Properties predicted by machine learning for real and hypothetical materials

ordered K₀.₅Rb₀.₅Fe₂Si₃O₉ (space group P3̄m1)
functional: ML-HSE06
predicted band-gap energy: 0.91 eV

C8H20N2NiO6 (space group P21/c)
functional: ML-HSE06
predicted band-gap energy: 5.32 eV

CsSbO3 (space group Pm-3m)
functional: ML-HSE06
predicted band-gap energy: 1.06 eV

ordered Cs₀.₂₅Rb₀.₅K₀.₂₅I (space group P31m)
functional: ML-HSE06
predicted band-gap energy: 4.74 eV

BiMgVO₅ (space group P2₁/c)
functional: ML-DD-r2SCANH with spin-orbit coupling
predicted band-gap energy: 5.19 eV

Tl3RhCO4 (space group Cm)
functional: ML-HSE06
predicted band-gap energy: 1.35 eV

BaBiOsS₃ (space group P2₁/m)
functional: ML-HSE06
predicted band-gap energy: 0.00 eV

NaB₆C₆N₁₂H₃₀I (space group R3̄)
functional: ML-HSE06
predicted band-gap energy: 5.65 eV

CaMgTa₂S₁₃ (space group P1̄)
functional: ML-HSE06
predicted band-gap energy: 2.38 eV

high-temperature LiTa₃O₈ (space group Pmma)
functional: an ML model of an optimally tuned hybrid with spin-orbit coupling
predicted band-gap energy: 4.72 eV

LiMn₁₆O₃₂ (space group Pm)
functional: ML-DD-r2SCANH with spin-orbit coupling
predicted band-gap energy: 1.96 eV

KGaGe₂O₆ (space group P3m1)
functional: ML-HSE06
predicted band-gap energy: 4.83 eV

K₂CrCl₃F (space group Immm)
functional: ML-HSE06
predicted band-gap energy: 2.78 eV

Cd₁₅TcO₈Te₈ (space group C2)
functional: ML-HSE06
predicted band-gap energy: 0.20 eV

LaY35Mo6O72 (space group P1)
functional: ML-HSE06
predicted band-gap energy: 3.62 eV

CaZnH₄ (space group Fdd2)
functional: ML-HSE06
predicted band-gap energy: 4.12 eV

ZrTiTe4 (space group P-3m1)
functional: ML-HSE06
predicted band-gap energy: 0.00 eV

Mg₂RhTlSb₂ (space group I4̄2d)
functional: ML-HSE06
predicted band-gap energy: 0.00 eV

KNa₅(O₂)₃ (space group Amm2)
functional: ML-HSE06
predicted band-gap energy: 3.95 eV

TiIrP (space group F4̄3m)
functional: ML-DD-r2SCANH with spin-orbit coupling
predicted band-gap energy: 1.34 eV

Na2Ho5Ag3S10 (space group P3m1)
functional: ML-HSE06
remark: 4f levels left out
predicted band-gap energy: 2.53 eV

LiCuSi₂B₁₂ (space group Pc)
functional: ML-HSE06
predicted band-gap energy: 1.98 eV

Cd₂AuBiSe₂O₂ (space group Cm)
functional: ML-G0W0 with spin-orbit coupling
predicted band-gap energy: 0.92 eV

Cs₃Th₂ZrAg₃Se₉ (space group Fdd2)
functional: ML-HSE06
predicted band-gap energy: 2.21 eV

NiSn₂O₅ (space group Pm)
functional: ML-HSE06
predicted band-gap energy: 2.08 eV

B₂SeS₂ (space group Pnma)
functional: ML-G0W0 with spin-orbit coupling
predicted band-gap energy: 3.15 eV

LiBiTeSe (space group R3m)
functional: ML-HSE06 with spin-orbit coupling
predicted band-gap energy: 1.11 eV

C14H4N4F6 (space group P-1)
functional: ML-HSE06
predicted band-gap energy: 3.07 eV

BaTiCoBO₆ (space group C2)
functional: ML-HSE06
predicted band-gap energy: 3.18 eV

Fe₂Cu₉In (space group P4/mmm)
functional: ML-HSE06
predicted band-gap energy: 0.00 eV

Zr₆Br₇NCl₇ (space group P4̄m2)
functional: ML-HSE06
predicted band-gap energy: 0.83 eV

Fr₂CuF₃ (space group C2/c)
functional: ML-HSE06
predicted band-gap energy: 3.74 eV